Formula  Symmetry  Theory  Density [g/cm³]
BeY2O4  Fd-3m  ML-hybrid DFT (HSE06)  4.8
SrZr2NiB  P-6m2  ML-DFT-PBEsol  5.7